ML estimates (not first-principles results):

1. La₂O₂Se [P-3m1, trigonal], temperature: 300 K: ML-DFT (r2SCAN) isotopically pure κph 10 W/(m K)
2. TaMnCuO₆ [P4₂nm, tetragonal], temperature: 300 K: ML-r²SCAN+U isotopically pure κph 10 W/(m K)
3. Sr₂BaSi₃S₉ [Pnma, orthorhombic], temperature: 300 K: ML-r²SCAN+rVV10 isotopically pure κph 0.8 W/(m K)
4. Li2CdSnSe3O [Cm], at 300 K: ML-DFT (r2SCAN) isotopically pure κph 4 W/(m K)